Q: What does ML-r2SCAN+D3 give for amorphous As51Si49 (remark: a learned potential made the glass)?
A: The predicted electronic band gap ignoring tail states is 1.67 eV.